Surrogate-model predictions

R-3m Bi4Se3(0001) on Im-3m Nb(111); estimated r2SCAN+rVV10; separation work: 3 J/m²
LaMg(100) on top of Cs2S3(110); estimated r2SCAN+rVV10 (remark: this method failed a lab check: work of separation); separation work: 2.2 J/m²
AgAlSe2(110) on top of MgGeP2(110); estimated r2SCAN+rVV10; separation work: 1.3 J/m²
Cu(111) on KTaO3(110) (cubic perovskite structure); estimated r2SCAN+rVV10 (remark: this method failed a lab check: a work of adhesion's change between two substrates); ideal work of separation (W_sep): 0.9 J/m²